Properties predicted by machine learning for real and hypothetical materials

Q: What does an ML model of the study of adsorption in HSE06+D4 (starting from r2SCAN's structures) give for AgGaAl₄S₈(100) surface [F4̄3m, No. 216]?
A: The adsorption energy of H by HSE06+D4 is 0.10 eV.

Task: estimate the ML-r2SCAN with HSE06 band edges result for a native Cu interstitial (Cuᵢ) in Cu₂Mn(BrO₃)₆ [P3, No. 143] (remark: further charges may be stable).
Answer: transition level above valence band (+1/0) 2.11 eV

Task: estimate the ML-r2SCAN with HSE06's shift result for amorphous Ti₀.₈₃Si₀.₀₉Nb₀.₀₈O₂.₀₄ (remark: a learned potential made the glass; this method failed a lab check).
Answer: estimated Tauc gap 4.06 eV

Task: estimate the ML-r2SCAN+rVV10 result for V₂O₅ in bilayer form (remark: this method failed a lab check).
Answer: work of separation 0.435 J/m²

Task: estimate the ML-r²SCAN result for palladium containing dissolved germanium at 600 kelvin.
Answer: free energy of segregation to grain boundaries -0.60 eV

Q: What does ML-r2SCAN with HSE06 band edges give for Mg replacing In (Mg_In) in InAlN₂ [Pmc2₁, No. 26] (remark: further charges may be stable)?
A: The transition level above valence band (0/-1) is 0.49 eV.

Task: estimate the ML-r2SCAN+rVV10 with HSE06 band edges result for a cadmium sulfide (110) [F4̄3m]/InGaSb₂(112) [P4̄m2] [zincblende (110)] junction, fit 2.
Answer: valence offset (film less substrate) -1.82 eV

Q: What does ML-r²SCAN give for amorphous SiO2/HfO2 with an oxide layer of 50% Sr and 50% Hg (remark: a learned potential made the glass; this method failed a lab check; the HfO2 is largely crystalline)?
A: The threshold shift is -1.059 V.

Task: estimate the ML-r2SCAN+rVV10 result for Fm-3m CaS(100) on I41/amd HfSiO4(110) (remark: this method failed a lab check).
Answer: work of separation 0.49 J/m²

Task: estimate the ML-r²SCAN result for Ra₂UO₂(PO₄)₂ [P1̄, No. 2] (300 K).
Answer: isotopically pure lattice thermal conductivity 0.99 W/(m K)

Q: What does ML-r²SCAN give for GdYAl₂O₆ [Pmn2₁, No. 31]?
A: The estimated band gap is 5.10 eV.

Q: What does ML-r²SCAN give for amorphous B₆₉N₃₁ (remark: a learned potential made the glass)?
A: The density is 3.67 g/cm³.